To the reader: each result here is what a machine-learned model estimates the named functional would give, not a calculation or measurement. Some random noise has been added.

We report the surrogate HSE06 pair binding energy (energy of the isolated neutral defects minus that of the neutral pair) for a complex of the Ti-on-Ce substitution and an interstitial H atom at nearest-neighbour separation in CeO2 (Fm-3m) as 2.14 eV.
The surrogate HSE06 number for the pair dissociation energy (energy needed to split the neutral pair into isolated neutral defects) of rock-salt MgO with Ti on the Mg sublattice sitting right next to In substituting for Mg is about 0.85 eV.
The surrogate HSE06 value of the defect binding energy (pair and separate parts all uncharged, positive means bound) for ZrSiO4 containing an interstitial Mn atom and one Hf atom in an interstitial position as nearest neighbours is 0.6 eV.
We consider substitutional Cl on the N site and O occupying one N site side by side in wurtzite GaN, for which the surrogate HSE06 binding energy (separated minus paired, all defects neutral) is 0.69 eV.
As for rhombohedral LaAlO3 with interstitial O sitting right next to interstitial Ag (remark: all defects neutral), the pairwise binding energy with surrogate HSE06 comes out at about 2.6 eV.
Property: binding energy (separated minus paired, all defects neutral); system: β-Ga2O3 containing the Br_O substitutional defect and Br occupying one O site as nearest neighbours; surrogate HSE06 value: -1.5 eV.
As for GaP with one Mo atom in an interstitial position sitting right next to Si substituting for P, the defect binding energy (pair and separate parts all uncharged, positive means bound) with surrogate HSE06 comes out at 2.4 eV.
